Rough figures, taken from calculations and perturbed at random.

According to approximate r2SCAN, the donor level (+1/0) above Ev for the Va_O–Y_Hf pair in m-HfO2 equals about 3.5 eV.
For the W_In–N_O pair in bixbyite In2O3, the E(d = 4.31 Å) − E(nearest pair) for q = +2 (lowest found) at the approximate r2SCAN level of theory is about 0.72 eV.
Note that the approximate HSE06 highest saddle-point energy for solute jumps for vacancy-mediated N diffusion on the O sublattice in rutile SnO2 (charge state +1) is about 2.53 eV.
Approximate r2SCAN predicts the migration energy along [0 0 1] for migration of the Li interstitial in orthorhombic Si2N2O (charge state +1) to be about 0.14 eV.
The table lists the approximate HSE06 with spin–orbit coupling conduction band offset of CdTe with respect to Hg0.125Cd0.875Te for Cd0.875Hg0.125Te/CdTe grown on CdTe(001) as 0.27 eV.
This section concerns Fe_Al or Fe_Ga at the Al0.25Ga0.75N/GaN(0001) interface (2.85 × 10¹⁴ atoms per square centimeter), whose dopant energy on the Ga sublattice deep inside Al0.25Ga0.75N, relative to the primary interface site in approximate HSE06 is about 0.0 eV.
The band alignment shift δ(E_Ge − E_Si) that approximate HSE06 assigns to lead substituted for germanium or silicon at the interface of Ge grown on Si(110) (1.59 × 10¹⁴ atoms per square centimeter) is about -0.02 eV.
According to approximate HSE06, the migration energy along [0 0 1] for Ni migration by the interstitial mechanism in ZrSiO4 (I41/amd, zircon-type, charge +2, unpaired electrons: 2) equals about 1.1 eV.
